crystal & space group & system & theory & surface energy [J/m2] \\
\hline
BaCdAl$_{4}$O$_{8}$ (barium cadmium aluminum oxide) & Imm2, No. 44 & (011) face & ML-r2SCAN meta-GGA & 1.48 \\